monoclinic Al$_{6}$La$_{5}$Mg$_{15}$Rh$_{2}$ in C2/c by ML-r2SCAN → ρ$_{0λ}$ along the best axis 27.6 ×10⁻¹⁶ Ω m²
ZnIn2Ni2Pd2Au in R3 by ML-r2SCAN → unscreened free-electron (Drude) plasma energy 6.19 eV
orthorhombic Hf$_{2}$PtRh$_{9}$Sb$_{2}$ in Amm2 by ML-r2SCAN → 650 nm reflectance 59.9 %
triclinic Hf$_{4}$Mg$_{5}$Zn$_{2}$ in P-1 by ML-r2SCAN → cohesive energy of the solid 3.37 eV atom⁻¹
orthorhombic Os$_{4}$Sb$_{12}$Th$_{3}$Y in Pbcm by ML-r2SCAN → v$_{t}$ 2.36 km s⁻¹
Na2CoTiO4 in P3m1 by ML-r2SCAN+U → largest gap in the phonon spectrum 5 cm⁻¹
CdTcF6 in R-3, (4-3-11) surface, from the bulk band edges by ML-r2SCAN → EA 5.64 eV
monoclinic Ba$_{2}$N$_{2}$NpO$_{8}$Si$_{3}$ in C2 by ML-r2SCAN shifted to the HSE06 gap → energy at which direct absorption first reaches 1 per micrometre 4.19 eV